- Nb5VRu6 (#71): ML-DFT (r2SCAN) cohesive energy with spin-orbit coupling 6.42 eV/atom
- ZrRhIrGa (#119): ML-DFT (r2SCAN) cohesive energy with spin-orbit coupling 5.89 eV/atom
- Pt8InSb4 (P-1): ML-DFT (r2SCAN) cohesive energy with spin-orbit coupling 4.44 eV/atom
- Pd12Cu3Au (#123): ML-DFT (r2SCAN) cohesive energy with spin-orbit coupling 4.13 eV/atom
- CaZnAsI (#166): ML-r2SCAN+rVV10 cohesive energy with spin-orbit coupling 3.19 eV/atom
- Co2LaPtN (#123): ML-DFT (r2SCAN) cohesive energy with spin-orbit coupling 5.25 eV/atom
- Y2ZnBi4Ge3 (#115): ML-DFT (r2SCAN) cohesive energy with spin-orbit coupling 3.05 eV/atom
- Rh13Au3 (Amm2): ML-DFT (r2SCAN) cohesive energy with spin-orbit coupling 4.83 eV/atom
- RbPd(HF2)F4 (#2): ML-DFT (r2SCAN) cohesive energy with spin-orbit coupling 3.27 eV/atom
- Pt4Ag7Au (#2): ML-DFT (r2SCAN) cohesive energy with spin-orbit coupling 3.71 eV/atom
- MgAu3Ag3 (#7): ML-DFT (r2SCAN) cohesive energy with spin-orbit coupling 3.25 eV/atom
- Hf2ZrIr (#123): ML-DFT (r2SCAN) cohesive energy with spin-orbit coupling 6.55 eV/atom